{"compound": "In5 La5 Sb6 Se6", "space_group": "P6₃/mmc, hexagonal", "method": "ML-r2SCAN+rVV10", "isotope-pure κph at T = 300 K, averaged over directions (BTE, r2SCAN) [W/m·K]": 1.80}
{"compound": "CsK2TlAt4", "space_group": "P4/mmm", "system": "(110) surface", "method": "ML-r2SCAN+rVV10", "E_surf [J m⁻²]": 0.21}
{"compound": "Au2 Ca1 Cu4 S6 Sr2", "space_group": "I4₁/amd, tetragonal", "method": "ML-r²SCAN", "electron effective mass [m₀]": 0.42}
{"compound": "C1 O9 Pm2 Sr4", "space_group": "Cm, monoclinic", "method": "ML-r²SCAN", "hole eff. mass [m₀]": 6.0}
{"compound": "Fe2 Nb3 Ni1 O12", "space_group": "C2, monoclinic", "method": "ML-HSE06", "optical permittivity ε_opt": 6.25}
{"compound": "Ag1 Al1 Mg1 Ni1 Se4", "space_group": "P1̄, triclinic", "system": "magnesium-on-silver antisite, under the most favorable growth conditions for the defect", "method": "ML-r2SCAN+rVV10 with HSE06 band edges", "remark": "further charges may be stable", "formation energy with the Fermi level at midgap [eV]": 0.49}
{"compound": "Ba2ScAg5S6", "space_group": "C2/m", "system": "(010) surface, from the bulk band edges", "method": "ML-r²SCAN", "ionization energy [eV]": 4.65}
{"compound": "P10 Zn7", "space_group": "Fdd2, orthorhombic", "system": "substitutional selenium on the phosphorus site", "method": "ML-r2SCAN with HSE06 band edges", "remark": "further charges may be stable", "(1+/0) defect level above the top of the valence band [eV]": 2.07}
{"compound": "amorphous As55Se31Te6S8", "method": "ML-r2SCAN+rVV10", "remark": "a learned potential made the glass", "gravimetric density [g/cm^3]": 4.43}
{"compound": "Cu6 O5 Rb4", "space_group": "P6₃/m, hexagonal", "system": "at 300 kelvin", "method": "ML-r2SCAN+U", "κL (isotopically pure) [W/m·K]": 0.78}
{"compound": "Y2SeS2", "space_group": "P-3m1", "method": "ML-r²SCAN", "formation enthalpy [eV atom⁻¹]": -2.32}
{"compound": "RuIn2Sn", "space_group": "P42/mnm", "system": "(101) surface", "method": "ML-r²SCAN", "r²SCAN adsorption energy of H₂O [eV]": -0.58}